Properties predicted by machine learning for real and hypothetical materials (not simulated directly)

[ML-r2SCAN+rVV10] glassy Si0.82Ca0.18O0.89N0.62 (remark: a learned potential made the glass): Young's modulus = 121 GPa
[an ML model of the study of adsorption in HSE06+D4 (starting from r2SCAN's structures)] Li4BiMnO6 (Pm, No. 6), (20-1) face: adsorption energy of OH by HSE06+D4 = 1.07 eV
[ML-r2SCAN+rVV10] glassy In2O3–Al2O3–Ga2O3–ZnO (52.3 mol% In2O3, 21.1 mol% Al2O3, 10.1 mol% Ga2O3, 16.5 mol% ZnO) (remark: a learned potential made the glass): density = 5.85 g/cm³
[ML-r2SCAN+rVV10 with HSE06 band edges] ML PtTe2 on an As(01-12) electrode (remark: this method failed a lab check): electron barrier = 0.56 eV
[an ML model of a learned potential] amorphous As42Al41Ti17 oxynitride with 20% N: density = 3.68 g/cm³
[ML-r2SCAN+rVV10 with HSE06 band edges] ML WSSe (S side down) on a HfTe2 electrode (remark: this method failed a lab check): electron barrier = 0.84 eV
[ML-DFT (r2SCAN)] melt-quenched amorphous Co69B10P21 (at.%) (remark: a learned potential made the glass; the modulus is about 15% above a fully relaxed glass's): Young's modulus = 174 GPa
[ML-DFT (r2SCAN)] Bi5O7Br (Cmce, No. 64), (110) face, from the bulk band edges: ionization energy = 5.92 eV
[ML-r2SCAN+U+rVV10] TiH4FePO4·H2O (Pmn21, No. 31): mean electron effective mass = 13.0 m_e
[ML-hybrid DFT (HSE06)] glassy SiO2–SrO (97 mol% SiO2, 3 mol% SrO) (remark: a learned potential made the glass): predicted gap with tail states = 5.97 eV
[ML-DFT (r2SCAN)] KNaRb2O2 (Cm): hole mass = 7.8 m_e
[ML-r2SCAN+rVV10] SrMgSnSe4 (Fdd2, No. 43): mean electron effective mass = 0.67 m_e
[ML-r2SCAN+rVV10] Sn(100)/B-ended aluminium diboride-type ScB2(0001) interface (remark: this method failed a lab check): work of separation = 2.37 J/m²
[ML-r2SCAN+rVV10] NiAl(110)/wurtzite-type BeO(11−20) interface (remark: this method failed a lab check): work of separation = 0.58 J/m²
[ML-r2SCAN+rVV10] glassy HfO2–SiO2–B2O3–La2O3 (54.5 mol% HfO2, 31.8 mol% SiO2, 11.4 mol% B2O3, 2.3 mol% La2O3) (remark: a learned potential made the glass): Young's modulus = 92 GPa
[ML-r2SCAN+rVV10] glassy SiO2–Nb2O5–CaO (59 mol% SiO2, 15.6 mol% Nb2O5, 25.4 mol% CaO) (remark: a learned potential made the glass): Young's modulus = 65 GPa
[ML-DFT (r2SCAN)] ThMgBe5Te6Se2 (P1, No. 1): hole mass = 0.69 m_e
[ML-r2SCAN+rVV10] glassy In16Sb45Te39 (at.%) (remark: a learned potential made the glass): formation energy = -0.05 eV/atom
[ML-r2SCAN+rVV10] ML α-In2Se3 (tetrahedral In down) on an As(01-12) electrode: unrelaxed work of separation = 0.28 J/m²
[ML-r2SCAN with HSE06 band edges] LaZn on F-terminated diamond(111) (remark: this method failed a lab check): electron barrier = 0.43 eV
[ML-r2SCAN with HSE06 band edges] Y4Ga2O9 (P21/c, No. 14), Ga-on-Y antisite defect, in the growth regime where the defect forms most readily (remark: further charges may be stable): formation energy with Fermi level in mid gap = 1.45 eV
[an ML model of a dielectric-dependent hybrid + spin-orbit coupling] β-Al1.25In0.25Ga0.5O3/β-(In0.25Ga0.75)2O3 heterojunction, coherently strained to (010)-oriented β-Ga2O3 (remark: this method failed a lab check): hole barrier from the first layer into the second = -0.18 eV
[ML-DFT (r2SCAN)] Ca3Mn/a-HfO2 stack (remark: a learned potential made the glass): unrelaxed work of separation = 2.89 J/m²
[ML-r2SCAN+rVV10] amorphous Li49H26N19C6 at 2.038 g/cm³ (remark: a learned potential made the glass): formation energy = -0.63 eV/atom
[ML-DFT (r2SCAN)] amorphous Si68Sr32 oxynitride with 38% N (remark: a learned potential made the glass): static dielectric constant = 9.2
[ML-DFT (r2SCAN)] MgGeCuCo (I-4m2): bulk modulus = 109 GPa
[ML-DFT (r2SCAN)] CaSi2S5 (I-42d): static dielectric constant = 10.9
[ML-DFT (r2SCAN)] PtGeS (P213), (201) surface: surface energy = 1.38 J/m2
[ML-hybrid DFT (HSE06)] BiI2Cl (C2/m, No. 12): predicted band gap = 2.93 eV
[ML-HSE06 + spin-orbit coupling] CdSe0.375Te0.625/Cd0.75Mg0.25Te on CdTe(110) (remark: this method failed a lab check): electron barrier from the first layer into the second = 0.63 eV
[ML-r2SCAN+rVV10] CsAuTe2Se (C2/c, No. 15): formation energy = -0.51 eV/atom
[ML-hybrid DFT (HSE06)] Tl3PuS3 (P21/m, No. 11): predicted band gap = 1.35 eV